Neither calculated nor measured, every value below is a machine-learned model's estimate of what the named method would find. Some random noise has been added.

Within surrogate r2SCAN, the relaxed work of separation for the NiAl(110)/B-ended aluminium diboride-type ZrB2(0001) interface with 8.1 Al atoms per square nanometre (remark: not checked against measurements) comes to about 2.5 J/m².
Estimated film-substrate work of separation (including relaxation, with the impurity remaining on the surface where it is more stable) for Nb(110) on Si-ended La2SiO5(010) (X1 oxyorthosilicate structure) with a sheet density of 1.2e15 B atoms per cm² trapped beneath the film (remark: not checked against measurements) (surrogate r2SCAN): 0.9 J/m2.
Turning to NiAl(110)/WB(112) (α-MoB structure) with C at an areal density of 4.3 nm^-2 between film and substrate (remark: not checked against measurements), the surrogate r2SCAN work of separation (relaxed, with the impurity staying on whichever surface gives the lower energy) amounts to 2.22 J/m².
The short answer is that the surrogate r2SCAN+rVV10 relaxed work of separation (impurity left on the energetically preferred surface) for Ta(110) bonded to Pd2Si(10-11) (Fe2P structure) with Cl impurities at 1.2e15 cm⁻² in between (remark: this method has passed no lab check, and failed one on pairs that react) is about 0.72 J/m².
In this work, the interfacial work of separation for Y(0001) bonded to α-MoB-type MoB(112) with N at a dose of 1.4e15 cm^-2 in between (remark: this method has passed no lab check, and failed one on pairs that react) at the surrogate r2SCAN+rVV10 level is 2.4 J/m2.
Q: What is the surrogate r2SCAN interfacial work of separation (both surfaces relaxed, impurity retained by the one that binds it more strongly) for TiN(001) on HfC(001) (rock salt structure) with 7.0e14 atoms/cm² of B between them (remark: not checked against measurements)? A: about 1.52 J/m².
When Cu(001) on V2C(111) (ζ-Fe2N structure) with C at an areal density of 10.1 nm^-2 where the two meet (remark: not checked against measurements) is treated with surrogate r2SCAN, the relaxed work of separation (impurity left on the energetically preferred surface) is 2.0 J/m2.
According to surrogate r2SCAN+rVV10, the relaxed separation work for the Ru(0001)/baryte-type BaSO4(100) junction incorporating 5.2e14 C atoms per square centimetre (remark: this method failed a lab check: a work of adhesion's change between two substrates) equals 0.63 J/m2.
Note that the surrogate r2SCAN+rVV10 interfacial work of separation for N-ended TaN(10-12) (tungsten carbide structure) covered first with an amount of B equivalent to 1/2 ML and then with Cu(001) (remark: this method has passed no lab check, and failed one on pairs that react) is 2.34 J/m².
For Sn(100) deposited over Cl at 8.3 atoms per nm² on TaN(001) (rock salt structure) (remark: not checked against measurements), the interfacial work of separation expected from surrogate r2SCAN is 0.05 J/m2.
For Ta(110) on rock salt-type NaCl(001) with S at 5.2 atoms per nm² where the two meet (remark: this method failed a lab check: a work of adhesion's change between two substrates), surrogate r2SCAN+rVV10 gives the relaxed film-substrate work of separation as 0.57 J/m2.
We consider Au(111) on Pt-ended delafossite-type PtCoO2(0001) with 1/4 ML of F between them (remark: this method has passed no lab check, and failed one on pairs that react), for which the surrogate r2SCAN+rVV10 relaxed film-substrate work of separation is about 2.2 J/m2.
The table lists the surrogate r2SCAN+rVV10 relaxed work of separation (cost per unit area of detaching the film, with the impurity on the more favourable face) for the Cu(001)/pseudobrookite-type Ta3N5(110) stack with B at a coverage of 0.59 ML between the layers (remark: this method failed its lab check) as 1.54 J/m².
Modelling Ta(110) deposited over 5.7e14 atoms/cm² of O on baddeleyite-type HfO2(-111) (remark: not checked against measurements) with surrogate r2SCAN, one finds that the relaxed work of separation (impurity left on the energetically preferred surface) is 1.17 J/m².
For reference, the surrogate r2SCAN+rVV10 work of separation for Sb(0001) in contact with Sr-ended cubic perovskite-type SrMoO3(001) across an interface containing P at a dose of 2.4e14 cm^-2 (remark: this method has passed no lab check, and failed one on pairs that react) is 0.8 J/m².
The work of separation after relaxation that surrogate r2SCAN+rVV10 assigns to Ag(111)/InTaO4(010) (wolframite structure) with H at 13.4 atoms per nm² between film and substrate (remark: this method failed a lab check: a work of adhesion's change between two substrates) is 0.7 J/m2.
Checked the surrogate r2SCAN+rVV10 relaxed separation work (lower of the values for leaving the impurity on the film or on the substrate) for a layer of Mg(0001) on a substrate of baddeleyite-type HfO2(-111) with Cl at an areal density of 4.6 nm^-2 sandwiched between them (remark: this method failed a lab check: a work of adhesion's change between two substrates) and got 1.0 J/m².
We report the surrogate r2SCAN+rVV10 relaxed work of separation (impurity left on the energetically preferred surface) for W(110) on Nb2C(0001) (anti-CdI2 structure) with 1.1e15 atoms/cm² of O where the two meet (remark: this method has passed no lab check, and failed one on pairs that react) as 1.90 J/m2.
